## rhombohedral PdCoO2 (01-12) on top of hexagonal Zr5Si3 (10-10)
ML-r2SCAN+rVV10 results
remark: this method failed a lab check
work of separation: 3.9 J/m²

## trigonal SnSe2 (0001) on top of high-temperature BaSiO3 (001)
ML-r2SCAN+rVV10 results
remark: this method failed a lab check
work of separation: 0.3 J/m²

## P63/mmc MoSe2(0001) on P63/mmc InSe(0001)
ML-r2SCAN+rVV10 results
remark: this method failed a lab check
work of separation: 0.3 J/m²

## cubic KBr (100) on top of tetragonal Hf2Si (211)
ML-r2SCAN+rVV10 results
remark: this method failed a lab check
work of separation: 0.6 J/m²

## NaCl-type PaN (100) on top of α-CaF2 (111)
ML-r2SCAN+rVV10 results
remark: this method failed a lab check
work of separation: 0.7 J/m²

## orthorhombic RbO (011) on top of cubic VN (100)
ML-r2SCAN+rVV10 results
remark: this method failed a lab check
work of separation: 0.4 J/m²

## I41/a CaMoO4(001) on Pnma Ru4Si3(001)
ML-r2SCAN+rVV10 results
remark: this method failed a lab check
work of separation: 1.1 J/m²

## H-phase Ti2AlN (10-10) on top of pyroxene-type BiGaO3 (010)
ML-r2SCAN+rVV10 results
remark: this method failed a lab check
work of separation: 1.0 J/m²

## orthorhombic LaAsTe (001) on top of tetragonal Ba2HfS4 (001)
ML-r2SCAN+rVV10 results
remark: this method failed a lab check
work of separation: 0.7 J/m²

## cubic LiBr (100) on top of tetragonal CuInSe2 (110)
ML-r2SCAN+rVV10 results
remark: this method failed a lab check
work of separation: 0.3 J/m²

## tetragonal Sn (110) on top of hexagonal AlN (11-20)
ML-r2SCAN+rVV10 results
remark: this method failed a lab check
work of separation: 1.1 J/m²

## P-3m1 Ge2Sb2Te5(0001) on R-3 ZnTiO3(0001)
ML-r2SCAN+rVV10 results
remark: this method failed a lab check
work of separation: 0.5 J/m²

## hexagonal Ti (10-11) on top of tetragonal InPS4 (100)
ML-r2SCAN+rVV10 results
remark: this method failed a lab check
work of separation: 3.5 J/m²

## tetragonal Nb5Si3 (100) on top of rhombohedral RbDyS2 (10-14)
ML-r2SCAN+rVV10 results
remark: this method failed a lab check
work of separation: 1.4 J/m²

## Pm-3m Sc3InN(110) on I4/mmm BaO2(001)
ML-r2SCAN+rVV10 results
remark: this method failed a lab check
work of separation: 5.3 J/m²

## hexagonal LaZn5 (10-10) on top of bixbyite-type Pr2O3 (100)
ML-r2SCAN+rVV10 results
remark: this method failed a lab check
work of separation: 1.8 J/m²

## cubic SrF2 (111) on top of monoclinic Y2SiO5 (10-1)
ML-r2SCAN+rVV10 results
remark: this method failed a lab check
work of separation: 0.9 J/m²

## tetragonal InBi (001) on top of tetragonal CrO2 (100)
ML-r2SCAN+rVV10 results
remark: this method failed a lab check
work of separation: 0.9 J/m²

## I4/m Nb5Te4(110) on Fd-3m Si(110), fit 2
ML-r2SCAN+rVV10 results
remark: this method failed a lab check
work of separation: 1.1 J/m²

## rhombohedral MgTiO3 (0001) on top of monoclinic HgCdO2 (100)
ML-r2SCAN+rVV10 results
remark: this method failed a lab check
work of separation: 0.9 J/m²

## tetragonal MgSiAs2 (101) on top of cubic TaN (100)
ML-r2SCAN+rVV10 results
remark: this method failed a lab check
work of separation: 1.4 J/m²

## P4/mbm Nb3B2(110) on Pnma LaFeO3(100)
ML-r2SCAN+rVV10 results
remark: this method failed a lab check
work of separation: 2.9 J/m²

## body-centered cubic Ta (110) on top of orthorhombic Ca2Ge (001), coincidence cell 2
ML-r2SCAN+rVV10 results
remark: this method failed a lab check
work of separation: 2.0 J/m²

## SiC (110) [F-43m] on top of cubic BaSnO3 (100)
ML-r2SCAN+rVV10 results
remark: this method failed a lab check
work of separation: 2.8 J/m²